| formula | symmetry | case | theory | remark | result |
|---|---|---|---|---|---|
| K6CoLiB8 | P213, #198 | - | ML-HSE06 | - | formation energy 0.15 eV per atom |
| Ba(OH)Br | Pnma | N on O's site | ML-DD-RSH-CAM | further charges may be stable | transition level above valence band (0/-1) 4.68 eV |
| amorphous silicon scandium yttrium aluminum oxide (Si0.34Sc0.28Y0.22Al0.16O1.67) | - | - | ML-r2SCAN | a learned potential made the glass | estimated gap with tail states 4.41 eV |
| ZnIn2GeN4 | P1, #1 | V_{N} | ML-DD-RSH-CAM | further charges may be stable | transition level above valence band (+1/0) 1.73 eV |
| Bi2Te3 monolayer on a Pb(100) electrode | - | - | ML-r²SCAN+rVV10 with HSE06 band edges | this method failed a lab check | electron barrier -0.73 eV |
| (10-2)-oriented BaSnSiO5 surface | C2/c, #15 | from the bulk band edges | ML-HSE06 | - | ionization energy 7.38 eV |
| Pm-3m Sr3BiN(110)/R-3m RbLaO2(10-14) interface | - | - | ML-r²SCAN+rVV10 with HSE06 band edges | - | valence offset (film less substrate) 3.29 eV |
| Hf2Ir | Fd-3m | - | ML-r2SCAN | - | bulk modulus 166 GPa |